These calculated values have been blurred a little, so none is exact

Crystal & Space group & Case & Theory & Remark & Result \\
\hline
α-Al2O3 & R-3c & Mg_Al substitution next to a V_O vacancy & approximate HSE06 & at or just beyond a band edge in HSE06 & E(-1/-3) − E_VBM 8.11 eV \\
wurtzite GaN & - & complex of Al in place of one Ga atom and an extra, interstitial Ga atom & approximate HSE06 & Al_Ga–Ga_i(+3) has rearranged away from the named sites; the host may rearrange around Al_Ga–Ga_i(+1) & location of ε(+3/+1) above the valence band edge 1.96 eV \\
polar orthorhombic HfO2 & - & N_O-Y_Hf complex & approximate HSE06 & N_O–Y_Hf(+4) has rearranged away from the named sites; N_O–Y_Hf(+4) may not be converged & +4/+2 level relative to the VBM 0.76 eV \\
c-Si & - & Pt atom occupying a Si site paired with a Sb_Si substitution & approximate HSE06 & - & 0/-1 level, VBM-referenced 1.01 eV \\